Estimates from a network trained on simulations for known or invented materials.

At the ML model of a learned potential level, yttrium silicon titanium oxynitride glass (Si/(Y+Si+Ti) = 0.34, Ti/(Y+Si+Ti) = 0.19, N/(N+O) = 0.38) shows a mass per unit volume of 4.32 g/cm³.
At the ML model of a learned potential level, amorphous S58Mg42 oxynitride with 22% N shows a mass per unit volume of 3.11 g/cm³.
At the ML model of a learned potential level, silicon strontium oxynitride glass (Sr/(Si+Sr) = 0.45, N/(N+O) = 0.2) shows a mass per unit volume of 3.56 g/cm³.
At the ML model of a learned potential level, Al$_{19.8}$Si$_{13.4}$Y$_{4.1}$O$_{62.7}$ glass shows a mass per unit volume of 2.90 g/cm³.
At the ML model of a learned potential level, amorphous Sr45Si44Ta11 oxynitride with 14% N shows a mass per unit volume of 4.18 g/cm³.
According to an ML model of a learned potential, As0.35S0.33Ge0.21Si0.08Se0.03 glass has a mass per unit volume of 3.52 g/cm³.
According to an ML model of a learned potential, amorphous Y46Si42Ti12 oxide has a mass per unit volume of 3.89 g/cm³.
According to an ML model of a learned potential, Al0.41Si0.33Ta0.26O1.93 glass has a mass per unit volume of 3.86 g/cm³.
According to an ML model of a learned potential, amorphous Si28Sb17Te38S17 has a mass per unit volume of 4.02 g/cm³.
At the ML model of a learned potential level, amorphous Si75Sb25 oxide shows a mass per unit volume of 2.74 g/cm³.
According to an ML model of a learned potential, titanium silicon oxynitride glass (Si/(Ti+Si) = 0.3, N/(N+O) = 0.27) has a mass per unit volume of 3.84 g/cm³.
According to an ML model of a learned potential, S0.75Ga0.15Si0.1 glass has a mass per unit volume of 2.23 g/cm³.
At the ML model of a learned potential level, Te0.63Si0.2Be0.12As0.05 glass shows a mass per unit volume of 4.45 g/cm³.
At the ML model of a learned potential level, Mg0.46Al0.3Sc0.24O1.27 glass shows a mass per unit volume of 3.21 g/cm³.
At the ML model of a learned potential level, amorphous Ga16Se84 shows a mass per unit volume of 4.28 g/cm³.
At the ML model of a learned potential level, lanthanum silicon oxynitride glass (Si/(La+Si) = 0.39, N/(N+O) = 0.13) shows a mass per unit volume of 5.14 g/cm³.
According to an ML model of a learned potential, Te0.44Ge0.28As0.28 glass has a mass per unit volume of 5.13 g/cm³.
At the ML model of a learned potential level, Si0.61Ti0.39Ox glass shows a mass per unit volume of 2.71 g/cm³.
At the ML model of a learned potential level, Se0.86Ga0.14 glass shows a mass per unit volume of 4.25 g/cm³.
According to an ML model of a learned potential, silicon aluminum oxynitride glass (Al/(Si+Al) = 0.3, N/(N+O) = 0.09) has a mass per unit volume of 2.43 g/cm³.
At the ML model of a learned potential level, Se-Mg glass (30 at.% Mg, balance Se) shows a mass per unit volume of 3.87 g/cm³.
At the ML model of a learned potential level, Si0.48Al0.44La0.08O1.74 glass shows a mass per unit volume of 2.82 g/cm³.
According to an ML model of a learned potential, amorphous Ge22Te59S19 has a mass per unit volume of 4.77 g/cm³.
According to an ML model of a learned potential, amorphous As30Se70 has a mass per unit volume of 4.22 g/cm³.